Neural-network predictions for materials that may not exist

compound  space group  system  functional  remark  result
amorphous Y64Mo36 (2.342 g/cc)  -  -  ML-r2SCAN+rVV10  a learned potential made the glass  formation energy 0.31 eV/atom
amorphous Ga46Ti31Ta23 oxide  -  -  ML-r2SCAN with HSE06's shift  a learned potential made the glass; this method failed a lab check  estimated Tauc gap 4.40 eV
Si17H15ClTe  P-1  -  ML-r2SCAN+rVV10  -  hole mass 1.99 m_e
monolayer SnSe on Co(0001)  -  -  ML-r2SCAN+rVV10  -  unrelaxed work of separation 2.30 J/m²
HfN(100)/monolayer WSSe (Se side down) junction  -  -  ML-r2SCAN+rVV10 with HSE06 band edges  this method failed a lab check  electron barrier 0.36 eV
rhombohedral ScF3  R-3c, No. 167  -  ML-DFT-r2SCAN  -  electronic permittivity 2.18
amorphous Te64As24Ge12  -  -  ML-r2SCAN+rVV10  a learned potential made the glass  density 5.36 g/cm³
Ag3Sn/6H-SiC(0001) metal-semiconductor junction  -  -  ML-r2SCAN with HSE06 band edges  this method failed a lab check  electron barrier 1.13 eV
NiSiO3  Amm2, No. 38  Ni diffusion via vacancies, ion charge: 2, path: the easiest  ML-HSE06 on a learned potential's paths  -  migration barrier 1.21 eV
Na2In2ZrS6  C2/m  -  ML-DFT-HSE06  -  estimated band gap 2.51 eV
amorphous La2O3-ZrO2 (31.9 mol% ZrO2, balance La2O3)  -  -  ML-DFT-r2SCAN  a learned potential made the glass  static dielectric constant 26.4
PdGa5/β-Ga2O3(010) metal-semiconductor junction  -  -  ML-DFT-r2SCAN  -  interface energy 0.95 J/m²